Machine-learning estimates, not calculations

ML-estimated r²SCAN+rVV10 predicts that Co2MnGe(110) (Fm-3m) deposited on Nb3S4(10-10) (P63/m) has a work of separation per unit area of 2 J m⁻².

ML-estimated r²SCAN+rVV10 predicts that Cr3Si(111) (Pm-3n) deposited on TiSe2(0001) (P-3m1) has a work of separation per unit area of 2.3 J m⁻².

ML-estimated r²SCAN+rVV10 predicts that Ta2Si(112) (I4/mcm) deposited on NiSi2(111) (Fm-3m) has a work of separation per unit area of 3.6 J m⁻².

ML-estimated r²SCAN+rVV10 predicts that PdAs2(111) (Pa-3) deposited on RbDyS2(0001) (R-3m) (remark: this method failed a lab check: work of separation) has a work of separation per unit area of 0.4 J m⁻².

ML-estimated r²SCAN+rVV10 predicts that P6/mmm LaCu2(0001) on P6/mmm ScB2(0001) has a work of separation per unit area of 4.1 J m⁻².

ML-estimated r²SCAN+rVV10 predicts that Cu(111) (Fm-3m) deposited on Tl2PtCl6(111) (Fm-3m) (remark: this method failed a lab check: work of separation) has a work of separation per unit area of 1.1 J m⁻².

ML-estimated r²SCAN+rVV10 predicts that NaYS2(0001) (R-3m) deposited on YOF(0001) (R-3m) has a work of separation per unit area of 0.4 J m⁻².

ML-estimated r²SCAN+rVV10 gives NbO(100) (Pm-3m) deposited on MoTe2(0001) (P63/mmc) (remark: this method failed a lab check: work of separation) a work of separation per unit area of 1.3 J m⁻².

ML-estimated r²SCAN+rVV10 predicts that NbN(10-10) (P-6m2) deposited on Sc3InN(110) (Pm-3m) has a work of separation per unit area of 2.4 J m⁻².

ML-estimated r²SCAN+rVV10 predicts that Pm-3m RuAl(100) on C2/m Ni3Sn4(100) has a work of separation per unit area of 4 J m⁻².

ML-estimated r²SCAN+rVV10 predicts that Pd(001) on a TaN-terminated TaN(0001) (ε-TaN structure) substrate (remark: this method has passed no lab check, and failed one on pairs that react) has an interface separation energy of 2.6 J m⁻².

ML-estimated r²SCAN+rVV10 predicts that Pb(111) on an IrSi(011) (MnP structure) substrate (remark: this method has passed no lab check, and failed one on pairs that react) has an interface separation energy of 1.5 J m⁻².